Rough figures, taken from calculations and perturbed at random

At the approximate HSE06 level, F on O's site next to Si on Y's site in cubic Y2O3 (Ia-3) shows an energy of the -1/-2 transition above the valence band top of 4.65 eV.